Surrogate-model predictions for real and hypothetical materials (not simulated directly).

The (0001) surface of Nb₂SbSe₂ (#166) was studied in ML-r2SCAN+rVV10, where its workfunction equals 5.36 eV.